These calculated values have been blurred a little, so none is exact.

Approximate hybrid DFT (HSE06) predicts the pair binding energy (positive if bound) for $\mathrm{O_{Se}}^{0}$ + $\mathrm{Re_{W}}^{-1}$ -> ($\mathrm{O_{Se}}$–$\mathrm{Re_{W}}$)$^{-1}$ for the O–Re complex ($\mathrm{O_{Se}}$–$\mathrm{Re_{W}}$) in 2H-WSe$_2$ (remark: the donor level of Re_W is probably too deep) to be about 0.1 eV.
Approximate PBE0 predicts the pair binding energy (positive if bound) for $\mathrm{B_{Si}}^{+1}$ + $\mathrm{Ge_{Si}}^{0}$ -> ($\mathrm{B_{Si}}$–$\mathrm{Ge_{Si}}$)$^{+1}$ for B on Si's site next to Ge on Si's site in α-quartz SiO2 (P3221) to be 0.34 eV.
With approximate PBE0, the pair binding energy (positive if bound) for $\mathrm{B_{Si}}^{-1}$ + $\mathrm{C_{N}}^{0}$ -> ($\mathrm{B_{Si}}$–$\mathrm{C_{N}}$)$^{-1}$ for the B–C complex ($\mathrm{B_{Si}}$–$\mathrm{C_{N}}$) in sinoite (Si$_2$N$_2$O) (remark: B_Si–C_N can rearrange into a lower defect) is about 0.17 eV.
The predicted pair binding energy (positive if bound) for $\mathrm{Mg_{Al}}^{-1}$ + $\mathrm{N_{O}}^{+2}$ -> ($\mathrm{Mg_{Al}}$–$\mathrm{N_{O}}$)$^{+1}$ for Mg on Al's site next to N on O's site in rhombohedral LaAlO3 (R-3c) (remark: Mg_Al–N_O(+1) has rearranged away from the named sites; the host may rearrange around Mg_Al–N_O(+1); the host may rearrange around N_O(+2)), using approximate PBE0, is 0.6 eV.
Q: What is the approximate DFT (r2SCAN) pair binding energy (positive if bound) for $\mathrm{C_{O}}^{-1}$ + $\mathrm{La_{Hf}}^{-1}$ -> ($\mathrm{C_{O}}$–$\mathrm{La_{Hf}}$)$^{-2}$ for C on O's site next to La on Hf's site in HfO2 (Pca21)? A: -0.09 eV.
Estimated pair binding energy (positive if bound) for $\mathrm{Ga_{Al}}^{0}$ + $\mathrm{Zn_{Al}}^{+1}$ -> ($\mathrm{Ga_{Al}}$–$\mathrm{Zn_{Al}}$)$^{+1}$ for Ga on Al's site next to Zn on Al's site in alpha-Al2O3 (R-3c) (approximate hybrid DFT (HSE06)): about 0.21 eV.
Result for the vacancy–H complex ($\mathrm{V_{Hf}}$–$\mathrm{H_{i}}$) in monoclinic HfZrO$_4$ (Pc, #7, chemically ordered alloy) (remark: v_Hf–H_i(-5) may not be converged; v_Hf can rearrange into a lower defect), approximate DFT (r2SCAN) level, pair binding energy (positive if bound) for $\mathrm{V_{Hf}}^{-4}$ + $\mathrm{H_{i}}^{-1}$ -> ($\mathrm{V_{Hf}}$–$\mathrm{H_{i}}$)$^{-5}$: -0.2 eV.
This section concerns Ti on Si's site next to a vacancy of C in 4H-SiC (P63mc), whose pair binding energy (positive if bound) for Fermi level in the middle of the gap in approximate hybrid DFT (HSE06) is about 1.5 eV.
Result for the C–F complex ($\mathrm{C_{Si}}$–$\mathrm{F_{i}}$) in c-Si, approximate DFT (r2SCAN) level, pair binding energy (positive if bound) for $\mathrm{C_{Si}}^{0}$ + $\mathrm{F_{i}}^{+1}$ -> ($\mathrm{C_{Si}}$–$\mathrm{F_{i}}$)$^{+1}$: 0.61 eV.
Note that the approximate hybrid DFT (HSE06) pair binding energy (positive if bound) for Fermi level in the middle of the gap for N on O's site next to a vacancy of O in Si2N2O (Cmc21) is 0.0 eV.
Method: approximate DFT (r2SCAN); property: pair binding energy (positive if bound) for $\mathrm{V_{O}}^{0}$ + $\mathrm{V_{O}}^{+2}$ -> ($\mathrm{V_{O}}$–$\mathrm{V_{O}}$)$^{+2}$; structure: an oxygen divacancy ($\mathrm{V_{O}}$–$\mathrm{V_{O}}$) in α-quartz GeO$_2$ (remark: v_O–v_O(+2) may not be converged); value: about 0.74 eV.
The pair binding energy (positive if bound) for $\mathrm{Si_{La}}^{+1}$ + $\mathrm{V_{La}}^{0}$ -> ($\mathrm{Si_{La}}$–$\mathrm{V_{La}}$)$^{+1}$ that approximate PBE0 assigns to the Si–vacancy complex ($\mathrm{Si_{La}}$–$\mathrm{V_{La}}$) in hexagonal La$_2$O$_3$ (remark: the host may rearrange around Si_La–v_La(+1); Si_La–v_La can rearrange into a lower defect; the host may rearrange around v_La(0)) is 0.7 eV.
For reference, the approximate PBE0 pair binding energy (positive if bound) for $\mathrm{Ca_{Hf}}^{-2}$ + $\mathrm{W_{Hf}}^{+1}$ -> ($\mathrm{Ca_{Hf}}$–$\mathrm{W_{Hf}}$)$^{-1}$ for the Ca–W complex ($\mathrm{Ca_{Hf}}$–$\mathrm{W_{Hf}}$) in monoclinic HfO$_2$ (P2$_1$/c, #14) is 0.96 eV.
Modelling the Be–Zn complex ($\mathrm{Be_{Ga}}$–$\mathrm{Zn_{Ga}}$) in β-Ga$_2$O$_3$ (C2/m, #12) (remark: the host may rearrange around Be_Ga–Zn_Ga(+2)) with approximate DFT (r2SCAN), one finds that the pair binding energy (positive if bound) for $\mathrm{Be_{Ga}}^{+1}$ + $\mathrm{Zn_{Ga}}^{+1}$ -> ($\mathrm{Be_{Ga}}$–$\mathrm{Zn_{Ga}}$)$^{+2}$ is 0.09 eV.
Result for Zn on Al's site next to Zn on Al's site in alpha-Al2O3 (R-3c), approximate DFT (r2SCAN) level, pair binding energy (positive if bound) for $\mathrm{Zn_{Al}}^{+1}$ + $\mathrm{Zn_{Al}}^{+1}$ -> ($\mathrm{Zn_{Al}}$–$\mathrm{Zn_{Al}}$)$^{+2}$: about -0.14 eV.
